Estimated by a model fitted to DFT

ML-r2SCAN predicts that the +3 state of As_Si + V_Si complex in SiC (F-43m) (3C) has an energy barrier for diffusion (excluding formation) of 6.73 eV.
ML-HSE06 gives a single Ga atom replacing Be adjacent to the H interstitial in wurtzite BeO (remark: shallow levels aren't counted) a ε(0/-2) referenced to the valence band edge of 8.12 eV.
ML-predicted r2SCAN gives Br on interstitial sites, q = +3 in Al2O3 (θ-phase) a rate-limiting migration barrier of 1.09 eV.
ML-estimated HSE06 gives substitutional W on the Hf site directly beside B at a site normally held by Hf in monoclinic HfO2 (P21/c) (remark: shallow levels aren't counted) a transition level above valence band (-2/-3) of 5.25 eV.